# Neural-network predictions for materials that may not exist (not first-principles results)

Q: What does ML-DFT (r2SCAN) give for amorphous SiO2/HfO2 with an oxide layer of Nb, at 3.6×10¹⁴ cations/cm² (remark: a learned potential made the glass; this method failed a lab check; the HfO2 is largely crystalline)?
A: The ΔVT is -0.238 V.

Task: estimate the ML-DFT (r2SCAN) result for an amorphous SiO2/HfO2 gate stack with 50% Nb–50% Po oxide dipole layer (remark: a learned potential made the glass; this method failed a lab check; the HfO2 is largely crystalline).
Answer: ΔVT -0.784 V

Task: estimate the ML-DFT (r2SCAN) result for an amorphous SiO2/HfO2 gate stack with 75% Pb–25% Zr oxide dipole layer (remark: a learned potential made the glass; this method failed a lab check; the HfO2 is largely crystalline).
Answer: ΔVT -0.726 V

Q: What does ML-DFT (r2SCAN) give for amorphous SiO2/HfO2 with an oxide layer of 50% Eu and 50% P (remark: a learned potential made the glass; this method failed a lab check; the HfO2 is largely crystalline)?
A: The ΔVT is -0.412 V.

Q: What does ML-DFT (r2SCAN) give for an amorphous SiO2/HfO2 gate stack with 75% Ge–25% Nb oxide dipole layer (remark: a learned potential made the glass; this method failed a lab check; the HfO2 is largely crystalline)?
A: The ΔVT is -0.105 V.

Task: estimate the ML-DFT (r2SCAN) result for amorphous SiO2/HfO2 with an oxide layer of 50% Gd and 50% Pm (remark: a learned potential made the glass; this method failed a lab check; the HfO2 is largely crystalline).
Answer: ΔVT -0.508 V

Task: estimate the ML-DFT (r2SCAN) result for an amorphous SiO2/HfO2 gate stack with 75% Ta–25% Ca oxide dipole layer (remark: a learned potential made the glass; this method failed a lab check; the HfO2 is largely crystalline).
Answer: ΔVT -0.316 V

Task: estimate the ML-DFT (r2SCAN) result for amorphous SiO2/HfO2 with an oxide layer of 75% Te and 25% Mg (remark: a learned potential made the glass; this method failed a lab check; the HfO2 is largely crystalline).
Answer: ΔVT -0.727 V